Ca4ZnTh3O12 (space group Im-3m) by ML-HSE06 → predicted energy band gap 0.00 eV
silver gallium disulfide (space group R-3m), (Ag_Ga + Ga_Ag) defect complex, charge: 0 by ML-r2SCAN → formation energy of a close antisite pair 1.16 eV
SnAu3P7 (space group P21/m), selenium incorporated on the phosphorus sublattice by ML-r2SCAN with HSE06 band edges (remark: further charges may be stable) → (0/+) thermodynamic transition level above the valence band edge 0.46 eV
ordered Zn0.75Hg0.25S (space group P1) by ML-r2SCAN+U → compression modulus 72 GPa
melt-quenched amorphous W79H21 (2.133 g/cc) by ML-r2SCAN+rVV10 (remark: a learned potential made the glass) → E 233 GPa
amorphous Ni44La37Si19 oxide by ML-r2SCAN+rVV10 (remark: a learned potential made the glass) → E 82 GPa
barium metavanadate (space group C2/m) by ML-r2SCAN → high-frequency dielectric constant ε∞ 3.85
Hg2Sb2BiI (space group C2/c) by ML-r2SCAN → electronic contribution to the dielectric constant from r2SCAN 14.7